## hexagonal indium titanium nitride (In2Ti6N7) (#194)
ML-GGA-PBEsol results
bulk modulus: 198 GPa